{"compound": "RaCaC2O6", "space_group": "P321, trigonal", "method": "ML-DD-r²SCANH with spin-orbit coupling", "excess of the smallest direct bandgap over the fundamental bandgap at the DD-r2SCANH level [eV]": 0.007}
{"compound": "schafarzikite-type ZnSb2O4", "method": "ML-DD-r²SCANH with spin-orbit coupling", "excess of the smallest direct bandgap over the fundamental bandgap at the DD-r2SCANH level [eV]": 0.030}